Task: estimate the ML-r²SCAN result for amorphous As83Ta17 oxynitride with 17% N (remark: a learned potential made the glass).
Answer: estimated band gap including tail states 2.57 eV

Task: estimate the ML-r2SCAN+D3 result for glassy S0.75Si0.15Zr0.1 (remark: a learned potential made the glass).
Answer: estimated electronic gap not counting tail states 2.23 eV

Q: What does ML-r2SCAN+D3 give for glassy Te0.63As0.19Ge0.18 (remark: a learned potential made the glass)?
A: The estimated electronic gap not counting tail states is 0.99 eV.

Q: What does ML-r²SCAN give for glassy magnesium silicon oxynitride (Mg0.5Si0.5O0.863N0.425) (remark: a learned potential made the glass)?
A: The estimated band gap including tail states is 3.21 eV.